Surrogate-model predictions

P6/mmm SrPd5(0001) on P4/nmm CaHBr(001) | ML-r2SCAN+rVV10 (remark: this method failed a lab check: work of separation) | ideal work of separation (W_sep): 0.56 J/m²
SrHfO3(101) (Pnma)/BaHfN2(001) (P4/nmm) interface | ML-r2SCAN+rVV10 | ideal work of separation (W_sep): 2.81 J/m²
CoAl(110) (Pm-3m)/Pt2Si3(0001) (P63/mmc) interface | ML-r2SCAN+rVV10 | ideal work of separation (W_sep): 2.94 J/m²
ZrB12(100) (Fm-3m)/NaBr(100) (Fm-3m) interface | ML-r2SCAN+rVV10 (remark: this method failed a lab check: work of separation) | ideal work of separation (W_sep): 0.43 J/m²
P4/nmm CuMnAs(100) on Fd-3m Si(100) | ML-r2SCAN+rVV10 (remark: this method failed a lab check: work of separation) | ideal work of separation (W_sep): 2.13 J/m²
LiOH(001) (P4/nmm)/GeTe(11-20) (R3m) interface | ML-r2SCAN+rVV10 | ideal work of separation (W_sep): 0.22 J/m²
NiSi(111) (Pnma)/DyH2(110) (Fm-3m) interface | ML-r2SCAN+rVV10 | ideal work of separation (W_sep): 2.53 J/m²
CuPN2(110) (I-42d)/ZnS(10-10) (P63mc) interface | ML-r2SCAN+rVV10 | ideal work of separation (W_sep): 0.81 J/m²
P-62m TaN(10-11) on Pcca BiGaO3(001) | ML-r2SCAN+rVV10 (remark: this method failed a lab check: work of separation) | ideal work of separation (W_sep): 1.84 J/m²
PdTe(0001) (P63/mmc)/TiIr3(111) (Pm-3m) interface | ML-r2SCAN+rVV10 | ideal work of separation (W_sep): 2.92 J/m²
HfRu(110) (Pm-3m)/Sb(0001) (R-3m) interface | ML-r2SCAN+rVV10 | ideal work of separation (W_sep): 1.89 J/m²
P63/mmc Cd(10-10) on P63/mmc Ti3Al(10-10) | ML-r2SCAN+rVV10 | ideal work of separation (W_sep): 2.65 J/m²